Output of a DFT surrogate for possibly hypothetical materials (not simulated directly):

crystal & functional & remark & Young's modulus [GPa] \\
\hline
melt-quenched amorphous Ge₄₁Se₂₆Te₃₃ & ML-r²SCAN+rVV10 & a learned potential made the glass & 24 \\